Estimates for ideal, clean interfaces

film of SrPd$_{2}$(110) (Fd$\bar{3}$m) on ErMg(110) (Pm$\bar{3}$m)
functional: ML-r2SCAN+rVV10
work of separation per unit area: 2.89 J m⁻²

film of LaPd$_{3}$(111) (Pm$\bar{3}$m) on Nb$_{2}$AlC(0001) (P6$_{3}$/mmc)
functional: ML-r2SCAN+rVV10
work of separation per unit area: 3.83 J m⁻²

Fm-3m Ag(100) on P4/nmm Ba2OTe(001)
functional: ML-r2SCAN+rVV10
remark: this method failed a lab check: work of separation
work of separation per unit area: 0.63 J m⁻²

film of V$_{8}$N(100) (P4$_{2}$/mnm) on AgGaTe$_{2}$(110) (I$\bar{4}$2d)
functional: ML-r2SCAN+rVV10
remark: this method failed a lab check: work of separation
work of separation per unit area: 2.59 J m⁻²

film of Sc$_{5}$Ge$_{3}$(10$\bar{1}$0) (P6$_{3}$/mcm) on B$_{13}$C$_{2}$(01$\bar{1}$2) (R$\bar{3}$m)
functional: ML-r2SCAN+rVV10
work of separation per unit area: 4.08 J m⁻²

P63/mmc Ti2GaC(0001) on Fm-3m DyH2(110)
functional: ML-r2SCAN+rVV10
work of separation per unit area: 2.31 J m⁻²

Pbcn W2C(101) on P63/mmc RhTe(10-11)
functional: ML-r2SCAN+rVV10
work of separation per unit area: 3.7 J m⁻²

Sn(100)/Zr-terminated SrZrO$_{3}$(101) stack
functional: ML-r2SCAN+rVV10
remark: this method failed a lab check: a work of adhesion's change between two substrates
interface separation energy: 0.67 J m⁻²